At the ML-r2SCAN meta-GGA level, the (100) NiMoRu6O16 surface [Ccce, no. 68] shows a surface energy of 1.22 J/m2. According to ML-HSE06 + spin-orbit coupling, InSb/CdSe0.5Te0.5 on InSb(110) (remark: this method failed a lab check) has a hole barrier from the first layer into the second of 0.88 eV. According to ML-r2SCAN meta-GGA, Ti3Si2Al3 [Pmmm, no. 47] has a plasma frequency of 4.11 eV. According to ML-HSE06 hybrid DFT, C_O in TmLu4PO10 [C222, no. 21] (remark: further charges may be stable; 4f levels left out) has a transition level above valence band (+1/0) of 2.65 eV. According to ML-r2SCAN+rVV10, RbNaPuS3 [P2_1/m, no. 11] has an energy of formation of -1.66 eV/atom. According to ML-r2SCAN+rVV10, InTaO4(010) covered by NiAl(110) (remark: this method failed a lab check) has a work of separation of 1.49 J/m². According to ML-r2SCAN+rVV10, Cu3Sn(100) on a CaMg2N2(10-11) substrate, lattice match 4 (remark: this method failed a lab check) has a work of separation of 1.02 J/m². According to ML-r2SCAN meta-GGA, Zr3N4 [Fd-3m, no. 227] (remark: without LO-TO splitting) has a top optical phonon of 751 cm-1. At the ML-r2SCAN meta-GGA level, crystalline ScTa on amorphous HfSiO4 (remark: a learned potential made the glass) shows a unrelaxed work of separation of 3.45 J/m². At the ML-r2SCAN with HSE06's shift level, amorphous niobium-germanium-arsenic-sulfur (27 at.% Nb, 30 at.% Ge, 27 at.% As and 16 at.% S) (remark: a learned potential made the glass; this method failed a lab check) shows a predicted Tauc gap of 1.63 eV. According to ML-r2SCAN+D4, the (10-10) Ti3C2Cl surface [P-3m1, no. 164] has a surface energy of 1.70 J/m2. According to ML-r2SCAN meta-GGA, crystalline TiRu on top of a-ZrO2 (remark: a learned potential made the glass; this method failed a lab check) has an effective work function of 3.84 eV. At the ML-r2SCAN+rVV10 level, NaCeMgGa2AgTe7 [P1, no. 1] shows a mean electron mass of 24.9 m_e. At the ML-r2SCAN meta-GGA level, RuIrZnSn [P2/m] shows a phonon-limited resistivity at 300 K of 5.1 μΩ cm. At the ML-r2SCAN meta-GGA level, AlCr2GaCl12 [P-1, no. 2] shows a hole mass of 12.5 m_e. According to an ML model of a dielectric-dependent hybrid + spin-orbit coupling, the β-In0.25Ga1.75O3–β-Al1.25Ga0.75O3 heterointerface on a (001) β-Al0.75Ga1.25O3 substrate (remark: this method failed a lab check) has an electron barrier from the first layer into the second of 1.38 eV. According to ML-r2SCAN meta-GGA, Mg2ZnSn2 [Ibam, no. 72] has an energy of formation of -0.04 eV/atom. At the ML-HSE06, on the structure from r2SCANh level, AgSi2BO6 [C2/c, no. 15] shows an electronic permittivity in HSE06 of 2.76. At the ML-r2SCAN+rVV10 with HSE06 band edges level, BaZrO3(100) with a TaAs2(20-1) overlayer (remark: this method failed a lab check) shows an electron barrier of 2.03 eV. According to ML-r2SCAN with HSE06 band edges, Mn_Mg in Ca2MgN2 [I4/mmm, no. 139] (remark: further charges may be stable) has a transition level above valence band (0/-1) of 1.39 eV. At the ML-r2SCAN with HSE06 band edges level, H_i in C15H15N3S [P-1, no. 2] (remark: further charges may be stable) shows a transition level above valence band (0/-1) of 2.51 eV. According to ML-r2SCAN+rVV10, a-Y36.5Si7O32.2N24.3 (remark: a learned potential made the glass) has a density of 4.86 g/cm³. At the ML-r2SCAN with hybrid band edges level, amorphous Ti2Ta2O9 on monolayer WSe2 (remark: a learned potential made the glass; this method failed a lab check) shows an electron barrier of -0.06 eV. At the ML-r2SCAN meta-GGA level, crystalline Zr3WC4 on amorphous ZrO2 (remark: a learned potential made the glass; this method failed a lab check) shows an effective work function of 3.96 eV.